Machine-learning estimates, not calculations

Q: What does estimated hybrid DFT (HSE06) give for Al_Hf–Lu_Hf in monoclinic hafnium oxide (space group P21/c)?
A: The complex binding energy (Fermi energy at the conduction band edge, energy cost of separating the pair) is -0.01 eV.

Task: estimate the surrogate hybrid DFT (HSE06) result for Bi_C–Cu_i in 4H-silicon carbide (space group P63mc) (remark: shallow levels aren't counted).
Answer: (0/+2) transition level above the valence band 2.02 eV

Q: What does ML-hybrid DFT (HSE06) give for Be_Zn–F_i in wurtzite zinc oxide?
A: The complex binding energy (Fermi energy at the valence band edge, energy cost of separating the pair) is 0.63 eV.

Task: estimate the ML-predicted hybrid DFT (HSE06) result for Cu_i–Mn_i in alpha-alumina (space group R-3c) (remark: shallow levels aren't counted).
Answer: (0/+1) donor level above the valence band 6.42 eV